Rough figures, taken from calculations and perturbed at random

formula & symmetry & case & method & remark & result \\
\hline
monoclinic HfO2 & - & Ca on Hf's site next to Sr on Hf's site & approximate HSE06 & - & Fermi-level-dependent binding energy at the conduction band's bottom -0.93 eV \\
HfZrO4 & Pc & substitutional Sc on the Hf sublattice next to an Y atom occupying a Zr site, an ordered alloy & approximate HSE06 & the host may rearrange around Sc_Hf–Y_Zr(+1); the host may rearrange around Sc_Hf(+1) & complex binding energy, Sc_Hf(+1) + Y_Zr(0) → Sc_Hf–Y_Zr(+1) 0.92 eV \\
quartz (SiO2) & P3221 & complex of Mg occupying one Si site and Li at an interstitial site at nearest-neighbour separation & approximate HSE06 & the host may rearrange around Mg_Si–Li_i(+2); the host may rearrange around Mg_Si(+1); a lower state of Mg_Si(+1) may be missing & binding energy (attraction positive) for Mg_Si(+1) + Li_i(+1) → Mg_Si–Li_i(+2) 0.33 eV \\
silicon & - & bismuth replacing a silicon atom next to a tellurium atom occupying a silicon site & approximate HSE06 & - & binding energy (positive if they attract) (Bi_Si(+1) + Te_Si(+2) → Bi_Si–Te_Si(+3)) -0.32 eV \\